This document contains no calculations or measurements, only machine-learned estimates of what each named method would give. Some random noise has been added.

Our surrogate HSE06 estimate of the binding energy (positive if they attract) (between neutral defects) for As on O's site next to interstitial Cl in hexagonal La2O3 (P-3m1) is about 0.6 eV.
Entry for the first-neighbour pair formed by substitutional Pt on the W site and F on the Se sublattice in WSe2 monolayer: surrogate HSE06 neutral-state binding energy = 2.4 eV.
If surrogate HSE06 is used for a Pt–Br defect pair (Ptᵢ–Br_S) in zinc-blende ZnS, the resulting E_bind (> 0 is attractive) for neutral defects is about 1.0 eV.
With exchange and correlation described by surrogate r2SCAN+rVV10, the film-substrate work of separation (including relaxation, with the impurity remaining on the surface where it is more stable) for Ta (110) on HfO2 (101) (tetragonal zirconia type) with 7.4e14 O atoms per square centimetre between them (remark: this method failed a lab check: a work of adhesion's change between two substrates) is 2.0 J m-2.
[surrogate HSE06] The pair binding energy (isolated defects minus complex) for neutral defects for Li incorporated on the Al sublattice adjacent to Sn incorporated on the Al sublattice in zincblende aluminum arsenide (F-43m, #216) is 2.2 eV.
